Machine-learning estimates, not calculations

crystal & space group & system & functional & result \\
\hline
β-Ga2O3 & C2/m & N on O's site next to Y on Ga's site & ML-estimated HSE06 & binding energy E_b for neutral defects (isolated defects minus complex) -0.44 eV \\
w-AlN & - & Ti–Mn complex (Ti(Al)–Mn(Al)) & ML-HSE06 & binding energy E_b for neutral defects (isolated defects minus complex) 2.04 eV \\
zinc-blende AlAs & - & F–N complex (F(i)–N(As)) & estimated HSE06 & binding energy E_b for N(As)^0 + F(i)^-1 ⇌ (N(As)-F(i))^-1 (isolated defects minus complex) 0.31 eV \\
wurtzite GaN & P63mc & Y on Ga's site next to interstitial Na & estimated HSE06 & binding energy E_b for Y(Ga)^0 + Na(i)^+1 ⇌ (Y(Ga)-Na(i))^+1 (isolated defects minus complex) 0.12 eV \\